Machine-learning estimates, not calculations

According to ML-predicted hybrid DFT (HSE06), the magnesium-sulfur pair (Mg_Hf–S_O) in hafnium orthosilicate (HfSiO4) (I4_1/amd) has a complex binding energy (neutral pair from neutral constituents, > 0 is attractive) of 3.83 eV.